{"compound": "Bi2CoTiO6", "space_group": "P21/c", "system": "at 300 K", "method": "ML-r2SCAN+U", "CV/V [MJ/(m³ K)]": 2.8}
{"compound": "tetragonal rubidium calcium arsenide (RbCa4As3)", "space_group": "P4/mmm, No. 123", "system": "absolute temperature 300 K", "method": "ML-DFT-r2SCAN", "CV/V [MJ/(m³ K)]": 1.2}
{"compound": "Sr6Cu3TeSe2O18", "space_group": "P-1", "system": "at 300 K", "method": "ML-r2SCAN+U", "CV/V [MJ/(m³ K)]": 2.5}
{"compound": "tetragonal mercury indium telluride (HgIn2Te4)", "space_group": "I-4, No. 82", "system": "absolute temperature 300 K", "method": "ML-r2SCAN+rVV10", "CV/V [MJ/(m³ K)]": 1.1}
{"compound": "Ga2CO", "space_group": "P-4m2", "system": "at 300 K", "method": "ML-DFT-r2SCAN", "CV/V [MJ/(m³ K)]": 2.5}
{"compound": "orthorhombic K2BaCaV2S8", "space_group": "Pnma, No. 62", "system": "absolute temperature 300 K", "method": "ML-r2SCAN+rVV10", "CV/V [MJ/(m³ K)]": 1.5}
{"compound": "orthorhombic K3NaDy2P4S14", "space_group": "Cmm2, No. 35", "system": "absolute temperature 300 K", "method": "ML-r2SCAN+rVV10", "CV/V [MJ/(m³ K)]": 1.5}
{"compound": "hexagonal gallium bromide (GaBr3)", "space_group": "P6_3/m, No. 176", "system": "absolute temperature 300 K", "method": "ML-r2SCAN+rVV10", "CV/V [MJ/(m³ K)]": 1.2}
{"compound": "triclinic RbNbO3", "system": "absolute temperature 300 K", "method": "ML-DFT-r2SCAN", "CV/V [MJ/(m³ K)]": 1.9}
{"compound": "triclinic LiSiPH2O6", "space_group": "P-1, No. 2", "system": "absolute temperature 300 K", "method": "ML-DFT-r2SCAN", "CV/V [MJ/(m³ K)]": 2.3}
{"compound": "hexagonal neodymium magnesium zirconium oxide (Nd2MgZrO6)", "space_group": "P-62m, No. 189", "system": "absolute temperature 300 K", "method": "ML-DFT-r2SCAN", "CV/V [MJ/(m³ K)]": 2.5}
{"compound": "orthorhombic Na4Tl4SnGeBr12", "space_group": "Imm2, No. 44", "system": "absolute temperature 300 K", "method": "ML-r2SCAN+U+rVV10", "CV/V [MJ/(m³ K)]": 1.3}
{"compound": "tetragonal La2AgSbO6", "space_group": "I4/m, No. 87", "system": "absolute temperature 300 K", "method": "ML-DFT-r2SCAN", "CV/V [MJ/(m³ K)]": 2.4}
{"compound": "monoclinic rhodium iodide (RhI3)", "space_group": "C2/m, No. 12", "system": "absolute temperature 300 K", "method": "ML-r2SCAN+rVV10", "CV/V [MJ/(m³ K)]": 1.2}
{"compound": "trigonal WPdSeS3", "space_group": "P3m1, No. 156", "system": "absolute temperature 300 K", "method": "ML-r2SCAN+rVV10", "CV/V [MJ/(m³ K)]": 1.8}
{"compound": "rhombohedral CaSc2GeO6", "space_group": "R3, No. 146", "system": "absolute temperature 300 K", "method": "ML-DFT-r2SCAN", "CV/V [MJ/(m³ K)]": 2.7}
{"compound": "orthorhombic CsLiGd2Cd2Se6", "space_group": "Pnma, No. 62", "system": "absolute temperature 300 K", "method": "ML-r2SCAN+rVV10", "CV/V [MJ/(m³ K)]": 1.4}
{"compound": "tetragonal CaSn(AsO4)2", "space_group": "I-4m2, No. 119", "system": "absolute temperature 300 K", "method": "ML-DFT-r2SCAN", "CV/V [MJ/(m³ K)]": 2.4}
{"compound": "tetragonal lutetium bismuth vanadium oxide (LuBiV2O8)", "space_group": "I-4m2, No. 119", "system": "absolute temperature 300 K", "method": "ML-DFT-r2SCAN", "CV/V [MJ/(m³ K)]": 2.4}
{"compound": "orthorhombic scandium fluoride (ScF3)", "space_group": "Pnma, No. 62", "system": "absolute temperature 300 K", "method": "ML-DFT-r2SCAN", "CV/V [MJ/(m³ K)]": 2.7}
{"compound": "tetragonal Na6Co4SeO11", "space_group": "P-4, No. 81", "system": "absolute temperature 300 K", "method": "ML-r2SCAN+U", "CV/V [MJ/(m³ K)]": 2.7}
{"compound": "rhombohedral Sr6Nd2Y3GaO18", "space_group": "R3, No. 146", "system": "absolute temperature 300 K", "method": "ML-DFT-r2SCAN", "CV/V [MJ/(m³ K)]": 2.3}
{"compound": "K2Mn3F8", "space_group": "Cmmm", "system": "at 300 K", "method": "ML-r2SCAN+U", "CV/V [MJ/(m³ K)]": 2.5}
{"compound": "orthorhombic beryllium antimonide (BeSb)", "space_group": "Pbca, No. 61", "system": "absolute temperature 300 K", "method": "ML-r2SCAN+rVV10", "CV/V [MJ/(m³ K)]": 1.6}
{"compound": "tetragonal ordered Hg0.75Mg0.25Te", "space_group": "I-42m, No. 121", "system": "absolute temperature 300 K", "method": "ML-r2SCAN+rVV10", "CV/V [MJ/(m³ K)]": 1.2}
{"compound": "Cs3Al2Br9", "space_group": "P63/mmc", "system": "at 300 K", "method": "ML-r2SCAN+U+rVV10", "CV/V [MJ/(m³ K)]": 1.2}
{"compound": "Na5Al4Si4O16F", "space_group": "I-4", "system": "at 300 K", "method": "ML-DFT-r2SCAN", "CV/V [MJ/(m³ K)]": 2.1}
{"compound": "triclinic sodium aluminum iron fluoride (Na9Al2FeF18)", "space_group": "P-1, No. 2", "system": "absolute temperature 300 K", "method": "ML-r2SCAN+U", "CV/V [MJ/(m³ K)]": 2.8}
{"compound": "orthorhombic mercury beryllium sulfide (HgBeS2)", "space_group": "Pmn2_1, No. 31", "system": "absolute temperature 300 K", "method": "ML-r2SCAN+rVV10", "CV/V [MJ/(m³ K)]": 1.8}
{"compound": "KCrAs2S7", "space_group": "C2", "system": "at 300 K", "method": "ML-DFT-r2SCAN", "CV/V [MJ/(m³ K)]": 1.5}
{"compound": "Cs2AgSrF6", "space_group": "C2/m", "system": "at 300 K", "method": "ML-r2SCAN+U", "CV/V [MJ/(m³ K)]": 1.9}
{"compound": "monoclinic calcium magnesium nitride (CaMg2N2)", "space_group": "Pc, No. 7", "system": "absolute temperature 300 K", "method": "ML-r2SCAN+rVV10", "CV/V [MJ/(m³ K)]": 2.4}